| Crystal | Space group | Theory | ħω_p [eV] |
|---|---|---|---|
| Au2PtSr6 | P21/c, no. 14 | ML-r²SCAN | 1.94 |
| AgMg3Sb3 | P4/nmm, no. 129 | ML-r²SCAN+rVV10 | 4.28 |
| AlGaTiZn | Pmmm, no. 47 | ML-r²SCAN | 5.24 |
| ordered Nb0.8Ta0.2Li | P4/mmm, no. 123 | ML-r²SCAN | 4.45 |
| MoPdTi3 | Cmcm, no. 63 | ML-r²SCAN | 3.01 |
| AlSi5Sr4Ti2 | P-6m2, no. 187 | ML-r²SCAN | 2.13 |
| BiCo4P10 | R3m, no. 160 | ML-r²SCAN | 2.28 |
| Y2RhGe3 | Pmm2 | ML-r²SCAN | 3.43 |
| Hf2ZrPd | P4/mmm | ML-r²SCAN | 4.06 |
| Al2AuCu8 | C2/m, no. 12 | ML-r²SCAN | 7.32 |
| InGa2Sn4 | Cmmm | ML-r²SCAN | 7.65 |
| Fe3Ni2Rh3 | Cmmm, no. 65 | ML-r²SCAN | 4.94 |
| Co3La2Ru | C2/m, no. 12 | ML-r²SCAN | 2.28 |
| AlCa4Si3 | Pmm2, no. 25 | ML-r²SCAN | 2.41 |
| Y4GeTe3 | Cmmm | ML-r²SCAN | 3.58 |
| TiNb4Sn | Cmmm | ML-r²SCAN | 3.59 |
| Au7Cu28Fe4RhTa35 | Pmc21, no. 26 | ML-r²SCAN | 2.23 |
| FeIr3Sc4 | I4/mmm, no. 139 | ML-r²SCAN | 3.42 |
| B6Mn3Sm2Sr2 | P2/m, no. 10 | ML-r²SCAN | 1.80 |
| CrRh9V2 | P4/mmm, no. 123 | ML-r²SCAN | 4.93 |
| Mg5Ru4V | C2/m, no. 12 | ML-r²SCAN | 3.15 |
| InPt6V | P4/mmm, no. 123 | ML-r²SCAN | 3.39 |
| Sr3Sn4Mg4 | Immm | ML-r²SCAN | 1.66 |
| CaMg6Ni6 | Immm, no. 71 | ML-r²SCAN | 3.89 |
| AuNi2ScSi3 | P4/mmm, no. 123 | ML-r²SCAN | 4.59 |
| Li4YCrNiGe3 | P4/nmm | ML-r²SCAN | 2.87 |
| Sc6PdAl5 | Cmmm | ML-r²SCAN | 2.72 |
| Ca3Mg | Pnma, no. 62 | ML-r²SCAN | 2.81 |
| BNb3Ru2V2 | P2/m, no. 10 | ML-r²SCAN | 3.29 |
| CdNi4Tm | F-43m, no. 216 | ML-r²SCAN | 3.64 |
| Mg2Mn2Nb4Ni7 | Cm, no. 8 | ML-r²SCAN | 2.00 |
| YAuGe | P63mc | ML-r²SCAN | 1.31 |